Q: What does ML-r²SCAN and r²SCAN+rVV10 give for Fr2LiScI6 (space group P-3m1, trigonal)?
A: The ε_s is 8.1.

Task: estimate the ML-r2SCAN meta-GGA result for Ca3CdSe3S (space group Pm-3m, cubic).
Answer: ε_elec from r2SCAN 6.34

Q: What does ML-r²SCAN with HSE06 band edges give for the Zr5Si3–3C-SiC(100) interface (remark: this method failed a lab check)?
A: The φ_Bn is 0.42 eV.

Task: estimate the ML-r2SCAN meta-GGA result for Au2HgSiBaS3 (space group Cm, monoclinic).
Answer: Tr(κ_L)/3 of the isotopically pure material at room temperature (BTE, r2SCAN functional) 0.47 W/m-K

Q: What does ML-r2SCAN meta-GGA give for YInAg2Ge2 (space group R-3m, rhombohedral)?
A: The ħω_p is 3.62 eV.

Q: What does ML-r²SCAN+rVV10 give for the hexagonal MnTe(11-20)/half-Heusler LiZnN(110) interface, coincidence cell 2 (remark: this method failed a lab check)?
A: The separation work is 0.92 J m-2.

Task: estimate the ML-r2SCAN meta-GGA result for Ba4Sr3Zn (space group P4/mmm).
Answer: ħω_p 1.96 eV

Task: estimate the ML-r2SCAN meta-GGA result for a dilute P solute in body-centered cubic vanadium.
Answer: solution energy relative to the elemental solute -1.93 eV

Q: What does ML-r²SCAN+rVV10 give for the trigonal MgO2H2(0001)/cubic Si(111) interface (remark: this method failed a lab check)?
A: The separation work is 0.30 J m-2.

Q: What does ML-r²SCAN+rVV10 give for CuC2O4·3H2O (space group Pcca, orthorhombic)?
A: The E_f is -1.05 eV per atom.

Q: What does ML-r²SCAN+rVV10 give for Fd-3m ZnGa2O4(110) on P63/mmc LiO(10-10) (remark: this method failed a lab check)?
A: The separation work is 0.92 J m-2.

Q: What does ML-r²SCAN+rVV10 with HSE06 band edges give for Sc(0001) deposited on KCl(110)?
A: The φ_Bn is 1.01 eV.